ML estimates for materials that may not exist (not first-principles results)

Calculations on a (11-20) slab of Ag1 P1 Si1 in R3m with ML-r²SCAN yield an ionization energy of 5.6 eV.
With ML-r2SCAN+D4, we obtain for a (100) slab of C4 Te5 in Pna21 an ionization energy of 4.7 eV.
Calculations on the (01-1) surface of C28H22N4O2 in P-1 with ML-r²SCAN yield an ionization energy of 5.2 eV.
Calculations on the (111) surface of Co2FeCrO6 in P21/c with ML-r²SCAN yield an ionization energy of 5.7 eV.
Calculations on a (010) slab of O16 Pb1 Sn7 in Immm with ML-r²SCAN yield an ionization energy of 7.7 eV.
With ML-r²SCAN, we obtain for the (33-1) surface of BaMg2V2O9 in C2/c an ionization energy of 6.5 eV.
With ML-r2SCAN+rVV10, we obtain for the (010) surface of Hg15Sb2Se4S12 in Pnn2 an ionization energy of 5.6 eV.
With ML-r2SCAN+rVV10, we obtain for a (001) slab of Ga1 S2 Zn1 in P-4m2 an ionization energy of 5.4 eV.
Calculations on a (110) slab of Ca6 N2 Te3 in I4/mmm with ML-r2SCAN+rVV10 yield an ionization energy of 3.8 eV.
Calculations on a (210) slab of Cl1 I2 Si1 in Pnma with ML-r2SCAN+rVV10 yield an ionization energy of 6.7 eV.
Calculations on the (01-11) surface of Ca7Mg2Sb2Te6 in P-3m1 with ML-r2SCAN+rVV10 yield an ionization energy of 4.3 eV.
With ML-r2SCAN+rVV10, we obtain for a (102) slab of B1 Sb1 in P-421m an ionization energy of 4.8 eV.
Calculations on a (10-2) slab of In1 O9 Ta3 in P21/m with ML-r²SCAN yield an ionization energy of 7.3 eV.
With ML-r²SCAN, we obtain for the (001) surface of C8H16N2O4 in P21 an ionization energy of 5.7 eV.
Calculations on a (100) slab of Ag2 Mg1 S2 Se2 Sn1 in C2 with ML-r2SCAN+rVV10 yield an ionization energy of 5.5 eV.
With ML-r2SCAN+rVV10, we obtain for a (110) slab of ordered Mg0.5Zn0.5Te in I-42d an ionization energy of 5.8 eV.
With ML-r2SCAN+rVV10, we obtain for a (20-21) slab of Po1 Se2 Te1 Zn4 in P321 an ionization energy of 5.4 eV.
With ML-r²SCAN, we obtain for the (100) surface of AgRhSe2 in P21/m an ionization energy of 5.4 eV.
With ML-r²SCAN, we obtain for a (100) slab of K1 Si1 Te2 in Fmm2 an ionization energy of 4.6 eV.
With ML-r2SCAN+rVV10, we obtain for a (110) slab of As1 Fe1 O6 V1 in P42nm an ionization energy of 6.5 eV.
Calculations on a (001) slab of Cs1 O8 Ta3 in P21/c with ML-r²SCAN yield an ionization energy of 6.4 eV.
Calculations on a (0001) slab of In6 O12 W1 in R-3 with ML-r2SCAN+rVV10 yield an ionization energy of 7.2 eV.
Calculations on a (010) slab of Na2 O4 Ti1 Zn1 in Pc with ML-r2SCAN+U yield an ionization energy of 5.7 eV.
With ML-r²SCAN, we obtain for a (210) slab of Ir1 Sb1 Se1 in P213 an ionization energy of 5.0 eV.